Surrogate-model predictions for real and hypothetical materials

| crystal | symmetry | theory | integrated IR intensity (strongest peak) [km/mol] |
|---|---|---|---|
| monoclinic WNiLaNaO₆ | P2₁ | ML-r2SCAN+U and HSE06 | 1038 |
| monoclinic In₄Ge₄As₃P₉ | C2 | ML-r2SCAN+rVV10 and r2SCAN | 523 |
| In2TiF8 | C2/m | ML-r2SCAN+U and HSE06 | 1422 |
| triclinic FrBPO₄F | P1 | ML-r2SCAN meta-GGA | 1378 |
| cubic Zn₇HgTe₈ | F-43m | ML-r2SCAN+rVV10 and r2SCAN | 1197 |
| monoclinic AlSbSe | Pm | ML-r2SCAN+rVV10 and r2SCAN | 267 |
| tetragonal BaZnTeMoO₈ | I-4 | ML-r2SCAN+U and HSE06 | 2604 |
| Cd5(PO4)3Br | P63/m | ML-r2SCAN meta-GGA | 4184 |
| triclinic Bi₂BaS₂O₁₄Te₂ | P-1 | ML-r2SCAN meta-GGA | 2642 |
| Ba5Nd2Lu2Sb2O16 | Fm-3m | ML-r2SCAN meta-GGA | 5664 |
| Ba3AgGeCl3 | P21 | ML-r2SCAN meta-GGA | 301 |
| orthorhombic Bi₄Ni₂TcCoO₁₁ | Cmc2₁ | ML-r2SCAN+U and PBEsol+U | 2157 |
| tetragonal magnesium gallium selenide (MgGa₂Se₄) | I-42m | ML-r2SCAN meta-GGA | 637 |
| orthorhombic Ac₂NCl₃ | Ibam | ML-r2SCAN meta-GGA | 1292 |
| tetragonal CdSr₂F₆ | I4/mmm | ML-r2SCAN+rVV10 and HSE06 | 797 |
| tetragonal AlZnCdAgS₄ | I-4 | ML-r2SCAN+rVV10 and r2SCAN | 847 |
| tetragonal rubidium monouranate (Rb₂UO₄) | I4/mmm | ML-r2SCAN meta-GGA | 3541 |
| rhombohedral Al₄CdAs₄S | R3m | ML-r2SCAN meta-GGA | 1628 |
| tetragonal CuIn₂Sc₂LiS₇ | I-42m | ML-r2SCAN meta-GGA | 1693 |
| hexagonal Hg₃SiO₅ | P6₃mc | ML-r2SCAN meta-GGA | 2090 |
| TaNb7O4F12 | P-1 | ML-r2SCAN+rVV10 and HSE06 | 3003 |
| Lu2Ti2O7 | Fd-3m | ML-r2SCAN meta-GGA | 6664 |
| tetragonal LaS₃ | P-42₁m | ML-r2SCAN meta-GGA | 283 |
| tetragonal PmAsO₄ | I4₁/amd | ML-r2SCAN meta-GGA | 1681 |